Machine-learning estimates, not calculations

compound	functional	remark	result
cubic strontium fluoride (111) covered by hexagonal Hf5Si3(0001)	surrogate r2SCAN+rVV10	this method failed a lab check: work of separation	work of separation (WoS) 1.02 J/m2
cubic potassium sulfide (111) covered by cubic TmMg(100)	surrogate r2SCAN+rVV10	this method failed a lab check: work of separation	work of separation (WoS) 0.47 J/m2
hexagonal Hf5Al3N(10-10) covered by hexagonal zirconium monotelluride (10-10)	surrogate r2SCAN+rVV10	-	work of separation (WoS) 1.28 J/m2
tetragonal CoPt(101) covered by monoclinic tantalum diantimonide (001)	surrogate r2SCAN+rVV10	-	work of separation (WoS) 3.64 J/m2
Fm-3m Co(110) on Cmcm DyCl3(001)	surrogate r2SCAN+rVV10	this method failed a lab check: work of separation	work of separation (WoS) 0.88 J/m2
hexagonal Ta2GaC(0001) covered by hexagonal palladium silicide (0001)	surrogate r2SCAN+rVV10	-	work of separation (WoS) 4.7 J/m2
tetragonal silver aluminum telluride (110) covered by cubic aluminum(100)	surrogate r2SCAN+rVV10	this method failed a lab check: work of separation	work of separation (WoS) 0.61 J/m2
Pnma Pt3Ge2(001) on Pmn21 Cu2MgSiS4(010)	surrogate r2SCAN+rVV10	this method failed a lab check: work of separation	work of separation (WoS) 0.56 J/m2
cubic cesium auride (110) covered by hexagonal cadmium(10-10)	surrogate r2SCAN+rVV10	this method failed a lab check: work of separation	work of separation (WoS) 0.75 J/m2
cubic VRh3(110) covered by tetragonal ditungsten boride (001)	surrogate r2SCAN+rVV10	-	work of separation (WoS) 5.58 J/m2
orthorhombic molybdenum trioxide (100) covered by trigonal Ni2In3(0001)	surrogate r2SCAN+rVV10	this method failed a lab check: work of separation	work of separation (WoS) 0.84 J/m2
P42/n Ag4SiO4(110) on R-3m SrCN2(11-20)	surrogate r2SCAN+rVV10	-	work of separation (WoS) 1.16 J/m2
orthorhombic V3B4(112) covered by cubic bismuth ruthenate (111)	surrogate r2SCAN+rVV10	-	work of separation (WoS) 2.9 J/m2
lead(001) bonded to magnesium oxide (001) (rock salt type)	surrogate r2SCAN+rVV10	this method failed a lab check: a work of adhesion's change between two substrates	interfacial cleavage energy 0.38 J/m2
Pm-3n V3Sb(110) on P63/mmc Zr(10-10)	surrogate r2SCAN+rVV10	-	work of separation (WoS) 4.45 J/m2
Pm-3m ScPd3(110) on P21/m NbSe3(001)	surrogate r2SCAN+rVV10	-	work of separation (WoS) 1.77 J/m2
orthorhombic BaAu2P4(001) covered by orthorhombic Ti3B4(001)	surrogate r2SCAN+rVV10	this method failed a lab check: work of separation	work of separation (WoS) 2.69 J/m2
orthorhombic Ca3VN3(010) covered by tetragonal Ba2TiSi2O8(100)	surrogate r2SCAN+rVV10	-	work of separation (WoS) 1.27 J/m2
rhombohedral neodymium aluminate (0001) covered by hexagonal beryllium oxide (0001)B	surrogate r2SCAN+rVV10	-	work of separation (WoS) 1.94 J/m2
cubic lithium zinc nitride (100) covered by cubic VTc(100)	surrogate r2SCAN+rVV10	this method failed a lab check: work of separation	work of separation (WoS) 3.67 J/m2
hexagonal ThNi2(10-10) covered by orthorhombic platinum silicide (100)	surrogate r2SCAN+rVV10	-	work of separation (WoS) 4.31 J/m2
orthorhombic potassium triselenide (110) covered by tungsten(100) (Im-3m)	surrogate r2SCAN+rVV10	this method failed a lab check: work of separation	work of separation (WoS) 2.49 J/m2
orthorhombic potassium peroxide (010) covered by hexagonal scandium diboride (10-11)	surrogate r2SCAN+rVV10	this method failed a lab check: work of separation	work of separation (WoS) 2.6 J/m2
rhombohedral nickel(II) sulfide (02-21) covered by cubic gold(110)	surrogate r2SCAN+rVV10	-	work of separation (WoS) 1.45 J/m2
orthorhombic germanium difluoride (100) covered by cubic calcium selenide (100)	surrogate r2SCAN+rVV10	-	work of separation (WoS) 0.55 J/m2
cubic magnesium oxide (100) covered by tetragonal Cs2HgO2(001)	surrogate r2SCAN+rVV10	-	work of separation (WoS) 0.23 J/m2
Au(001) on Zr-ended SrZrO3(010) (orthorhombic perovskite structure)	surrogate r2SCAN+rVV10	this method failed a lab check: a work of adhesion's change between two substrates	interfacial cleavage energy 1 J/m2
F-43m BeSe(110) on Pnma Sr3GeO(100)	surrogate r2SCAN+rVV10	-	work of separation (WoS) 0.81 J/m2
Pnma Ni2Ge(001) on Cmc21 Mg2PN3(100)	surrogate r2SCAN+rVV10	this method failed a lab check: work of separation	work of separation (WoS) 1.74 J/m2
Pnma SrZnO2(001) on Cmc21 Ag5SbS4(010)	surrogate r2SCAN+rVV10	-	work of separation (WoS) 1.02 J/m2
hexagonal zinc oxide (11-20) covered by cubic strontium manganite (100)	surrogate r2SCAN+rVV10	-	work of separation (WoS) 2.66 J/m2
orthorhombic CaAg(001) covered by cubic CuAu3(100)	surrogate r2SCAN+rVV10	-	work of separation (WoS) 2.56 J/m2